| Crystal | Space group | Theory | Remark | Result |
|---|---|---|---|---|
| amorphous Si73Sb27 oxide | - | ML-r2SCAN+rVV10 | a learned potential made the glass | density 3.14 g/cm³ |
| Na3Ta2Ti14N17 | P-3m1 | ML-r²SCAN | - | shear elastic modulus 128 GPa |
| TiB2 on a Ga2AsSb(110) substrate | - | ML-r²SCAN | - | interfacial energy σ 2.13 J/m^2 |
| LaAlxLu1−xO3 (x = 0.25)/KNbO3 heterojunction, coherently strained to (001)-oriented BaTi0.25Ge0.75O3 | - | an ML model of a dielectric-dependent hybrid with spin–orbit coupling | this method failed a lab check | valence band discontinuity ΔE_v (positive if higher in LaAl0.25Lu0.75O3) 0.49 eV |
| Ti2AlC on Ge(001) | - | ML-r²SCAN | - | interfacial energy σ -0.01 J/m^2 |
| P-6m2 NbN(10-10) on P41212 TeO2(101) | - | ML-r2SCAN+rVV10 | this method failed a lab check | work of separation 0.56 J/m^2 |
| Ca2PbBr6 | C2/m | ML-HSE06 | - | predicted electronic band gap 4.42 eV |
| YGe3(010) covered by PtSb(10-11) | - | ML-r2SCAN+rVV10 | this method failed a lab check | work of separation 2.76 J/m^2 |
| Sc6IrZn | Imma | ML-r²SCAN | - | predicted electronic band gap 0.00 eV |
| GaAs1−xPx (x = 0.4375)/InxAl1−xP (x = 0.375) heterojunction, coherently strained to (001)-oriented InAs | - | ML-HSE06 with spin–orbit coupling | this method failed a lab check | conduction band discontinuity ΔE_c (positive if higher in In0.375Al0.625P) 0.29 eV |
| Zr5PtIn3(11-20) slab | P6_3/mcm | ML-r²SCAN | - | surface formation energy 1.58 J/m^2 |
| Ho3OsO7(100) slab | C222_1 | ML-r2SCAN+rVV10 | 4f levels left out | valence band maximum below the vacuum level 3.88 eV |
| La2TiAu3Ga4 | P-4m2 | ML-r²SCAN | - | predicted electronic band gap 0.00 eV |
| Y2Mn3Ti(0001) slab | P-3 | ML-r²SCAN | - | surface formation energy 1.34 J/m^2 |
| Ni3Co2AgGa4Bi(010) slab | Cmcm | ML-RPBE | - | RPBE-calculated adsorption energy E_ads for CH3 1.40 eV |
| Lu3CuNi7Ge8 | C2/m | ML-PBEsol | - | ρ(300 K) 29.6 μΩ·cm |